# Properties predicted by machine learning for known or invented materials (not simulated directly)

NaNbO<sub>3</sub>/SrTi<sub>x</sub>Ge<sub>1−x</sub>O<sub>3</sub> (x = 0.75) heterojunction, pseudomorphic on YAl<sub>0.25</sub>Lu<sub>0.75</sub>O<sub>3</sub>(001) by an ML model of a dielectric-dependent hybrid+SOC (remark: this method failed a lab check) => electron barrier from NaNbO<sub>3</sub> into SrTi<sub>0.75</sub>Ge<sub>0.25</sub>O<sub>3</sub> 0.45 eV
β-(In<sub>x</sub>Ga<sub>1−x</sub>)<sub>2</sub>O<sub>3</sub> (x = 0.125)/β-Al<sub>x</sub>In<sub>1−x</sub>GaO<sub>3</sub> (x = 0.5) heterojunction, pseudomorphic on β-Ga<sub>2</sub>O<sub>3</sub>(001) by an ML model of a dielectric-dependent hybrid+SOC (remark: this method failed a lab check) => electron barrier from β-In<sub>0.25</sub>Ga<sub>1.75</sub>O<sub>3</sub> into β-Al<sub>0.5</sub>In<sub>0.5</sub>GaO<sub>3</sub> 0.12 eV
β-(In<sub>x</sub>Ga<sub>1−x</sub>)<sub>2</sub>O<sub>3</sub> (x = 0.125)/β-LuGaO<sub>3</sub> heterojunction, pseudomorphic on β-Ga<sub>2</sub>O<sub>3</sub>(001) by an ML model of a dielectric-dependent hybrid+SOC (remark: this method failed a lab check) => electron barrier from β-In<sub>0.25</sub>Ga<sub>1.75</sub>O<sub>3</sub> into β-LuGaO<sub>3</sub> 1.17 eV
SrHfO<sub>3</sub>/KTa<sub>x</sub>Sb<sub>1−x</sub>O<sub>3</sub> (x = 0.75) heterojunction, pseudomorphic on KTa<sub>0.75</sub>Sb<sub>0.25</sub>O<sub>3</sub>(001) by an ML model of a dielectric-dependent hybrid+SOC (remark: this method failed a lab check) => electron barrier from SrHfO<sub>3</sub> into KTa<sub>0.75</sub>Sb<sub>0.25</sub>O<sub>3</sub> -2.28 eV